# ML estimates for real and hypothetical materials (not calculations)

Crystal & Symmetry & Case & Method & Thermal diffusivity of the lattice [mm²/s] \\
\hline
hexagonal GdYO3 & P6_3cm & at 300 K & ML-r²SCAN & 5.2 \\
rhombohedral Cu3Ca(OH)6Cl2 & R-3m & at 300 K & ML-r²SCAN & 1.78 \\
monoclinic Ca6La4Y2O15 & C2/m & at 300 K & ML-r²SCAN & 1.30 \\
triclinic Sc8Cu3HgS16 & P-1 & at 300 K & ML-r²SCAN & 0.89 \\
MnPtPaO6 & P-31m & at 300 K & ML-r²SCAN & 2.58 \\
triclinic Ra2La4Cu2RuPtO14 & P-1 & at 300 K & ML-r²SCAN+U & 0.86 \\
monoclinic K2Sn2Se5 & C2/c & at 300 K & ML-r²SCAN+rVV10 & 0.46 \\
cubic Hg2Cu2OF6 & Fd-3m & at 300 K & ML-r²SCAN+U & 0.65 \\
rhombohedral Ge4OS3 & R3m & at 300 K & ML-r²SCAN+rVV10 & 1.71 \\
orthorhombic Pr2Se2S & Immm & at 300 K & ML-r²SCAN+rVV10 & 3.69 \\
monoclinic Ac2CuP2Se & C2/m & at 300 K & ML-r²SCAN & 2.02 \\
RbMnP & P4/nmm & at 300 K & ML-r²SCAN & 3.50 \\
ZnIn2Te2O2 & I-4 & at 300 K & ML-r²SCAN+rVV10 & 2.34 \\
rhombohedral MoOS & R3m & at 300 K & ML-r²SCAN+rVV10 & 35.9 \\
rhombohedral SrSn(BO3)2 & R-3 & at 300 K & ML-r²SCAN+U & 3.39 \\
rhombohedral Li5H4F & R-3m & at 300 K & ML-r²SCAN & 2.10 \\